Estimated by a model fitted to DFT

{"formula": "monoclinic HfO₂", "sg": "P2₁/c", "case": "nearest-neighbor W_Hf–Cuᵢ pair", "xc": "surrogate HSE06 hybrid DFT", "binding energy (positive if they attract) (W_Hf(-1) + Cu_i(-1) → W_Hf–Cu_i(-2)) [eV]": 0.69}
{"formula": "cubic Y₂O₃", "case": "nearest-neighbor Hᵢ–Nᵢ pair", "xc": "ML-predicted HSE06 hybrid DFT", "binding energy (positive if they attract) (H_i(-1) + N_i(-3) → H_i–N_i(-4)) [eV]": -0.6}
{"formula": "ZrSiO4", "sg": "I41/amd", "case": "La on Zr's site next to interstitial F", "xc": "estimated HSE06 hybrid DFT", "binding energy (positive if they attract) (between neutral defects) [eV]": 1.36}
{"formula": "bixbyite In₂O₃", "case": "nearest-neighbor Sr_In–Oᵢ pair", "xc": "ML-HSE06 hybrid DFT", "binding energy (positive if they attract) (Fermi level at the conduction band's bottom) [eV]": 0.16}
{"formula": "β-Ga2O3", "sg": "C2/m", "case": "P on Ga's site next to interstitial Cu", "xc": "estimated HSE06 hybrid DFT", "binding energy (positive if they attract) (P_Ga(+2) + Cu_i(+1) → P_Ga–Cu_i(+3)) [eV]": -0.39}
{"formula": "α-quartz SiO2", "sg": "P3221", "case": "Fe on Si's site next to Nb on Si's site", "xc": "ML-predicted HSE06 hybrid DFT", "binding energy (positive if they attract) (Fe_Si(0) + Nb_Si(+1) → Fe_Si–Nb_Si(+1)) [eV]": 0.37}
{"formula": "beta-Si₃N₄", "sg": "P6₃/m", "case": "nearest-neighbor Sc_Si–V_N pair", "xc": "ML-predicted HSE06 hybrid DFT", "binding energy (positive if they attract) (Sc_Si(-1) + v_N(-1) → Sc_Si–v_N(-2)) [eV]": 0.79}
{"formula": "diamond cubic Si", "case": "nearest-neighbor Cᵢ–Crᵢ pair", "xc": "estimated HSE06 hybrid DFT", "binding energy (positive if they attract) (between neutral defects) [eV]": 2.21}
{"formula": "2H-MoS2", "sg": "P63/mmc", "case": "Be on Mo's site next to Te on S's site", "xc": "estimated HSE06 hybrid DFT", "binding energy (positive if they attract) (between neutral defects) [eV]": 1.09}
{"formula": "rutile SnO₂", "sg": "P4₂/mnm", "case": "nearest-neighbor Cl_O–Mg_Sn pair", "xc": "ML-estimated HSE06 hybrid DFT", "binding energy (positive if they attract) (Cl_O(+1) + Mg_Sn(0) → Cl_O–Mg_Sn(+1)) [eV]": 1.39}
{"formula": "w-AlN", "case": "nearest-neighbor Fe_Al–Naᵢ pair", "xc": "ML-predicted HSE06 hybrid DFT", "binding energy (positive if they attract) (Fe_Al(0) + Na_i(+1) → Fe_Al–Na_i(+1)) [eV]": 0.16}
{"formula": "zinc-blende GaAs", "sg": "F-43m", "case": "Ca on Ga's site next to interstitial H", "xc": "ML-predicted HSE06 hybrid DFT", "binding energy (positive if they attract) (between neutral defects) [eV]": 2.14}